- tetragonal S₄Al₃ in I4/mmm: ML-DFT (r2SCAN) optical absorption per unit volume of a small spherical particle in water between 400 and 700 nm 2.52 μm²/μm³
- rhombohedral mercury gold telluride HgAuTe₂ in R3̄m: ML-r2SCAN+rVV10 optical absorption per unit volume of a small spherical particle in water between 400 and 700 nm 17.7 μm²/μm³
- Zn5Ga7Ag5 in Pmmm: ML-DFT (r2SCAN) optical absorption per unit volume of a small spherical particle in water between 400 and 700 nm 7.97 μm²/μm³
- SrIr3Si2 in P6/mmm: ML-DFT (r2SCAN) optical absorption per unit volume of a small spherical particle in water between 400 and 700 nm 23.2 μm²/μm³
- rhombohedral LaNd₂Nb₆Co₄Ni₂ in R3m: ML-DFT (r2SCAN) optical absorption per unit volume of a small spherical particle in water between 400 and 700 nm 10.8 μm²/μm³
- tetragonal Pd₂AgZn₂ intermetallic in P4/mbm: ML-DFT (r2SCAN) optical absorption per unit volume of a small spherical particle in water between 400 and 700 nm 24.8 μm²/μm³
- tetragonal plutonium titanium chromium telluride Pu₃Ti₆CrTe₇ in P4/mbm: ML-DFT (r2SCAN) optical absorption per unit volume of a small spherical particle in water between 400 and 700 nm 14.6 μm²/μm³
- tetragonal TaV₁₄W intermetallic in P4/mmm: ML-DFT (r2SCAN) optical absorption per unit volume of a small spherical particle in water between 400 and 700 nm 11.1 μm²/μm³
- orthorhombic Mg₅Ag₂In intermetallic in Pbam: ML-DFT (r2SCAN) optical absorption per unit volume of a small spherical particle in water between 400 and 700 nm 8.37 μm²/μm³
- Sc6PtTe5 in C2/m: ML-r2SCAN+rVV10 optical absorption per unit volume of a small spherical particle in water between 400 and 700 nm 11.2 μm²/μm³
- tetragonal barium zinc lead germanide Ba₂Zn₃Pb₄Ge in P4̄m2: ML-DFT (r2SCAN) optical absorption per unit volume of a small spherical particle in water between 400 and 700 nm 13.3 μm²/μm³
- monoclinic copper platinum antimonide Cu₈Pt₂Sb in C2/m: ML-DFT (r2SCAN) optical absorption per unit volume of a small spherical particle in water between 400 and 700 nm 19.1 μm²/μm³
- tetragonal Ta₂Ru intermetallic in P4/nmm: ML-DFT (r2SCAN) optical absorption per unit volume of a small spherical particle in water between 400 and 700 nm 9.5 μm²/μm³
- tetragonal Sc₂WCu₉ intermetallic in P4/mmm: ML-DFT (r2SCAN) optical absorption per unit volume of a small spherical particle in water between 400 and 700 nm 14.7 μm²/μm³
- orthorhombic Ti₂IrPd₅ intermetallic in Pbam: ML-DFT (r2SCAN) optical absorption per unit volume of a small spherical particle in water between 400 and 700 nm 7.32 μm²/μm³
- Ga5Fe4CoCu12Au15 in Pm: ML-DFT (r2SCAN) optical absorption per unit volume of a small spherical particle in water between 400 and 700 nm 18.0 μm²/μm³
- Ba2AlPt5 in Cmcm: ML-DFT (r2SCAN) optical absorption per unit volume of a small spherical particle in water between 400 and 700 nm 15.4 μm²/μm³
- tetragonal Sr₃Mg₅ZnP₃Pd₉ in I4̄m2: ML-DFT (r2SCAN) optical absorption per unit volume of a small spherical particle in water between 400 and 700 nm 24.2 μm²/μm³
- rhombohedral Ho₈P₃Te₃S in R3̄m: ML-DFT (r2SCAN) optical absorption per unit volume of a small spherical particle in water between 400 and 700 nm 16.5 μm²/μm³
- tetragonal Cu₂HfSn intermetallic in I4/mmm: ML-DFT (r2SCAN) optical absorption per unit volume of a small spherical particle in water between 400 and 700 nm 12.4 μm²/μm³
- monoclinic hafnium tantalum carbide HfTa₈C₂ in C2/m: ML-DFT (r2SCAN) optical absorption per unit volume of a small spherical particle in water between 400 and 700 nm 13.8 μm²/μm³
- orthorhombic iridium silver boride IrAgB in Fdd2: ML-DFT (r2SCAN) optical absorption per unit volume of a small spherical particle in water between 400 and 700 nm 13.3 μm²/μm³
- orthorhombic MgCuAg₁₄ intermetallic in Amm2: ML-r2SCAN+rVV10 optical absorption per unit volume of a small spherical particle in water between 400 and 700 nm 37.4 μm²/μm³
- orthorhombic Au₅Ga₂Pr intermetallic in Pbam: ML-DFT (r2SCAN) optical absorption per unit volume of a small spherical particle in water between 400 and 700 nm 19.1 μm²/μm³
- tetragonal Hf₄CoCu₃Ni₈ intermetallic in P4/n: ML-DFT (r2SCAN) optical absorption per unit volume of a small spherical particle in water between 400 and 700 nm 12.9 μm²/μm³
- rhombohedral La₃Pd₂Pt₇ intermetallic in R3̄m: ML-DFT (r2SCAN) optical absorption per unit volume of a small spherical particle in water between 400 and 700 nm 13.7 μm²/μm³
- orthorhombic YCo₂RhRu₂ intermetallic in Imma: ML-DFT (r2SCAN) optical absorption per unit volume of a small spherical particle in water between 400 and 700 nm 10.8 μm²/μm³
- triclinic Si₄Ag₉Ge₂Sb₂As₄ in P1̄: ML-DFT (r2SCAN) optical absorption per unit volume of a small spherical particle in water between 400 and 700 nm 12.7 μm²/μm³
- orthorhombic zirconium cobalt platinum oxide Zr₆Co₆Pt₂O₃ in Cmmm: ML-DFT (r2SCAN) optical absorption per unit volume of a small spherical particle in water between 400 and 700 nm 12.9 μm²/μm³
- tetragonal strontium iridium silver germanide Sr₂IrAg₃Ge₄ in P4̄m2: ML-DFT (r2SCAN) optical absorption per unit volume of a small spherical particle in water between 400 and 700 nm 29.0 μm²/μm³
- LiTa2Si in Fm-3m: ML-DFT (r2SCAN) optical absorption per unit volume of a small spherical particle in water between 400 and 700 nm 12.6 μm²/μm³
- monoclinic Ca₄In₂Sn₅ intermetallic in P2/m: ML-DFT (r2SCAN) optical absorption per unit volume of a small spherical particle in water between 400 and 700 nm 17.1 μm²/μm³